Estimated by a model fitted to DFT

Compound & Symmetry & System & Method & Result \\
\hline
Hf0.5Zr0.5O2 in hafnia's polar orthorhombic form, with Hf and Zr in alternate (001) planes & - & Ga_Hf-Se_O pair & surrogate HSE06 & binding energy for Ga_Hf(-3) + Se_O(0) → Ga_Hf–Se_O(-3) 0.97 eV \\
anatase TiO2 & - & Fe substituting for Ti paired with a V_O vacancy & ML-predicted HSE06 & binding energy (attraction positive) for Fe_Ti(-1) + v_O(+2) → Fe_Ti–v_O(+1) 0.33 eV \\
α-Al2O3 & - & Ti at a site normally held by Al in the first coordination shell of an extra F atom between lattice sites & estimated HSE06 & association energy for Ti_Al(+1) + F_i(0) → Ti_Al–F_i(+1) 0.32 eV \\
CuAu-I ordered InGaAs2 & - & nearest-neighbour configuration of an interstitial F atom and one P atom in place of a host In atom, an ordered alloy & ML-estimated HSE06 & energy gain upon P_In(+2) + F_i(-1) → P_In–F_i(+1) 0.82 eV \\
2H-MoS2 & - & one Ti atom in place of a host Mo atom as a nearest neighbour of an extra Li atom between lattice sites & surrogate HSE06 & binding energy (positive if they attract) (Ti_Mo(-2) + Li_i(+1) → Ti_Mo–Li_i(-1)) 0.91 eV \\
hexagonal BN & - & N on the B sublattice in the first coordination shell of Fe occupying one B site & ML-HSE06 & stabilization energy of the pair in Fe_B(-1) + N_B(0) → Fe_B–N_B(-1) 1.16 eV \\
InGaZnO4 & P2/m & nitrogen substituting for oxygen paired with niobium in place of one gallium atom, an ordered alloy & estimated HSE06 & energy released by the reaction N_O(-1) + Nb_Ga(+2) → N_O–Nb_Ga(+1) 1.25 eV \\
wurtzite GaN & P63mc & Ca on Ga's site next to Hf on Ga's site & ML-HSE06 & binding energy at E_F = mid-gap 0.57 eV \\
rhombohedral LaAlO3 & - & Cd_La-Mg_Al pair & ML-estimated HSE06 & complex binding energy, Cd_La(+1) + Mg_Al(-1) → Cd_La–Mg_Al(0) 0.67 eV \\
polar orthorhombic HfO2 & Pca21 & Sn on Hf's site next to Y on Hf's site & ML-HSE06 & binding energy when E_F lies at the conduction band's bottom -0.18 eV \\
α-quartz SiO2 & P3221 & Ca occupying one Si site adjacent to the Be-on-Si substitution & estimated HSE06 & defect-pair binding energy for Be_Si(0) + Ca_Si(+1) → Be_Si–Ca_Si(+1) 3.21 eV \\
zinc-blende GaAs & F-43m & C_Ga-Cr_i pair & ML-estimated HSE06 & binding energy for C_Ga(+1) + Cr_i(+1) → C_Ga–Cr_i(+2) 0.12 eV \\